Estimated by a model fitted to DFT

## zinc-blende ZnSe (F-43m, cubic), Be dopant on a Zn site complexed with a missing Se atom
ML-HSE06 hybrid DFT results
pairing energy (neutral pair from neutral constituents, positive = bound): 0.1 eV

## w-aluminium nitride, Ca dopant on an Al site complexed with a P dopant on a N site
surrogate HSE06 hybrid DFT results
pairing energy (Ca_{Al}^{0} + P_{N}^{0} -> (Ca_{Al}-P_{N})^{0}, positive = bound): 0.69 eV

## rock-salt magnesia, Hf dopant on a Mg site complexed with a Te dopant on an O site
ML-estimated HSE06 hybrid DFT results
remark: shallow levels aren't counted
(1+/0) defect level below the bottom of the conduction band: 1.01 eV

## monoclinic gallia, Ca dopant on a Ga site complexed with a missing Ga atom
ML-HSE06 hybrid DFT results
pairing energy (Ca_{Ga}^{1-} + v_{Ga}^{3-} -> (Ca_{Ga}-v_{Ga})^{4-}, positive = bound): -0.66 eV

## diamond-cubic germanium, vanadium on a lattice site complexed with an O interstitial
ML-predicted HSE06 hybrid DFT results
pairing energy (Fermi level in the middle of the gap, positive = bound): 0.65 eV

## baddeleyite-type hafnium dioxide, N dopant on an O site complexed with a Cr interstitial
surrogate HSE06 hybrid DFT results
remark: shallow levels aren't counted
(5+/3+) defect level above the top of the valence band: 0.76 eV

## theta-aluminium oxide, Ga dopant on an O site complexed with a W dopant on an Al site
ML-HSE06 hybrid DFT results
pairing energy (Ga_{O}^{0} + W_{Al}^{1+} -> (Ga_{O}-W_{Al})^{1+}, positive = bound): 2.14 eV

## rutile germanium oxide, Be_{i} diffusion, doubly positive
ML-estimated r2SCAN meta-GGA results
migration barrier: 0.7 eV

## boron nitride (BN) (F-43m, cubic), F dopant on a N site complexed with a S dopant on a N site
ML-HSE06 hybrid DFT results
pairing energy (F_{N}^{1+} + S_{N}^{1+} -> (F_{N}-S_{N})^{2+}, positive = bound): -0.46 eV

## wurtzite ZnO (P63mc), Al on Zn's site next to P on Zn's site
estimated HSE06 hybrid DFT results
pairing energy (Al_{Zn}^{1+} + P_{Zn}^{1+} -> (Al_{Zn}-P_{Zn})^{2+}, positive = bound): -0.45 eV

## ordered zinc-blende InGaAs2, Ni_{i} diffusion, doubly positive
surrogate r2SCAN meta-GGA results
migration barrier: 0.53 eV

## hafnium zirconate (HfZrO4) (Pc, monoclinic), Y dopant on a Hf site complexed with a Zn dopant on a Hf site, ordered arrangement of the alloy atoms
ML-predicted HSE06 hybrid DFT results
remark: shallow levels aren't counted
(1−/3−) defect level above the top of the valence band: 1.5 eV